Output of a DFT surrogate for materials that may not exist (not calculations)

| Compound | Space group | Method | Compression modulus [GPa] |
|---|---|---|---|
| Y3ThCu8 | Pmm2, orthorhombic | ML-r2SCAN meta-GGA | 90 |